Surrogate-model predictions

Formula  System  Method  Remark  Result
cubic Sc2O3  1NN complex of one H atom in an interstitial position with the Cl interstitial  ML-estimated HSE06  shallow levels aren't counted  location of ε(-1/-2) above the valence band edge 4.34 eV
c-BN  Ca on the B sublattice with Ta substituting for B as its nearest neighbour  ML-HSE06  -  binding energy (attraction positive) for Ca_B(-1) + Ta_B(+1) → Ca_B–Ta_B(0) 1.24 eV